Predictions of a model fitted to DFT for real and hypothetical materials.

With ML-r²SCAN, we obtain for monoclinic InO6RaSbSr (space group P2_1/c, monoclinic) (remark: without LO-TO splitting) a highest Γ-point phonon frequency of 745 cm-1.
With ML-r²SCAN, we obtain for cubic Co2MnSb (space group Fm-3m, cubic) (remark: without LO-TO splitting) a highest Γ-point phonon frequency of 236 cm-1.
With ML-r²SCAN, we obtain for monoclinic AgNb3O8 (space group P2_1/m, monoclinic) (remark: without LO-TO splitting) a highest Γ-point phonon frequency of 925 cm-1.
With ML-r²SCAN, we obtain for Sr9Ca3W4O24 (space group Pnma) (remark: without LO-TO splitting) a highest Γ-point phonon frequency of 852 cm-1.
Calculations on AgFe5O8 (space group P212121) with ML-r2SCAN+U (remark: without LO-TO splitting) yield a highest Γ-point phonon frequency of 708 cm-1.
Calculations on monoclinic O8Zn2Zr3 (space group C2/m, monoclinic) with ML-r2SCANh (remark: without LO-TO splitting) yield a highest Γ-point phonon frequency of 688 cm-1.
Calculations on Sr4V4O11 (space group P63mc) with ML-PBEsol+U (remark: without LO-TO splitting) yield a highest Γ-point phonon frequency of 792 cm-1.
With ML-r2SCAN+U, we obtain for rhombohedral AlCo5O8 (space group R-3m, rhombohedral) (remark: without LO-TO splitting) a highest Γ-point phonon frequency of 729 cm-1.
With ML-r²SCAN, we obtain for ErAsS (space group Pnma) (remark: without LO-TO splitting) a highest Γ-point phonon frequency of 280 cm-1.
Calculations on tetragonal HfTa3 (space group I4/mmm, tetragonal) with ML-r²SCAN (remark: without LO-TO splitting) yield a highest Γ-point phonon frequency of 160 cm-1.
With ML-r2SCAN+U, we obtain for rhombohedral As6O24SrTi4 (space group R-3, rhombohedral) (remark: without LO-TO splitting) a highest Γ-point phonon frequency of 1019 cm-1.
With ML-r2SCAN+rVV10, we obtain for orthorhombic BeFNO3 (space group P2_12_12_1, orthorhombic) (remark: without LO-TO splitting) a highest Γ-point phonon frequency of 1643 cm-1.